Estimates, from a fitted model

Columns: ML-estimated direct gap [eV]; ML-estimated static dielectric constant; ML-estimated elastic modulus E [GPa]; ML-estimated Debye temperature [kelvin]; ML-estimated hardness [GPa]
Cs0.01Na1.99PdC2 2.13, 10.4, 51, 290, 3.04
ILaSe 2.92, 13.1, 44, 170, 1.47
O3Rb2Zr 5.28, 10.7, 58, 280, 2.95
Bi0.33Tl0.67Te 0.28, 121, 40, 140, 0.54
CrKNb3S11Tl3 1.34, 27.2, 40, 200, 1.57
AsF2S11Tl3 2.53, 13.5, 24, 170, 0.93
MoO6Sc3 3.07, 13.3, 210, 600, 11.4
Ba3InP3 [Pnma] 1.12, 18.1, 56, 230, 3.02
Cr2GdO5 2.65, 16.6, 210, 520, 11.8
Sn0.4985Ge0.4985Se [Pnma, #62] 1.00, 25.4, 43, 200, 0.92
Si3P3Ru 1.84, 18.4, 220, 580, 11.8
Sc2GeO4(OH)2 6.27, 10.2, 140, 550, 7.2
Fe2N4Zn3 1.29, 19.9, 150, 430, 5.2
BaCu3O12Ti4 2.15, 119, 240, 550, 9.4
Ga1.89Fe0.11O3 4.26, 12.4, 210, 560, 11.9
Hf9N15NdW 1.97, 42.1, 280, 440, 18.2
Cs2In2Pd 0.90, 13.4, 21, 120, 1.14
BaN2Ti 1.85, 25.4, 130, 380, 7.5
Mg3NP 2.17, 19.9, 180, 650, 8.1
GeSe0.3S0.7 1.45, 20.7, 52, 250, 1.36
Co(BrO3)2 3.47, 6.0, 39, 250, 2.49
LiN12 5.48, 4.62, 19, 280, 1.00
ZnSb2 0.93, 19.6, 63, 230, 2.72
CaCu2SiS4 3.28, 9.7, 70, 330, 3.67
As0.006Si0.054Ge0.9Sn0.04 0.77, 17.1, 110, 340, 6.1
Sn0.89In0.11S 1.30, 43.1, 46, 220, 0.91
Cl6K3La 6.74, 6.3, 21, 190, 0.56
NbCu2.85Ag0.15Se4 2.43, 7.0, 54, 230, 2.76
BiCl 1.18, 21.1, 20, 120, 0.56
Be3P2 2.32, 11.1, 180, 750, 9.0
CeLaO8Te2 3.14, 15.3, 120, 360, 6.4
Cu2C3N4H5SF 3.27, 5.2, 25, 280, 1.89